Ag8Ir(BC4N4)7(CN)4 [P1, no. 1] was studied in ML-r2SCAN meta-GGA, where its enthalpy of formation equals 0.3 eV/atom.